CoAl2O4(100)/ZnAl2O4(110) junction | ML-r2SCAN+rVV10 (remark: this method failed a lab check) | work of separation (WoS) 5.37 J m-2
NbSe4 [C2/c], Sb on Se's site | ML-r2SCAN+rVV10 with HSE06 band edges (remark: further charges may be stable) | E(0/−1) - E_VBM 0.62 eV
amorphous S-Se-As-Sb (27 at.% Se, 10 at.% As and 7 at.% Sb, balance S) | ML-r2SCAN+rVV10 (remark: a learned potential made the glass) | Young's modulus 12.5 GPa
Ag(Sr) alloy at 550 K | ML-DFT-r2SCAN | grain-boundary segregation free energy ΔG_seg -0.92 eV
amorphous Si22.1Mg13.7Y5.8O42N16.4 | an ML model of a learned potential | volumetric mass density 3.19 g/cc
amorphous indium tin aluminum zirconium oxide (In0.42Sn0.24Al0.2Zr0.14O1.69) | ML-r2SCAN+rVV10 (remark: a learned potential made the glass) | energy of formation -2.32 eV atom⁻¹
BAs(001)–VIr interface | ML-r2SCAN with HSE06 band edges (remark: this method failed a lab check) | electron injection barrier 1.24 eV
Y6Se3S2 [R-3m] | ML-r2SCAN+rVV10 | modulus of elasticity in shear 40.4 GPa